Properties predicted by machine learning for possibly hypothetical materials (not first-principles results):

ML-HSE gives the (112) facet of Sr3HfO5 [I4/mcm, #140] (from the bulk band edges) an E_vac − E_VBM of 3.26 eV.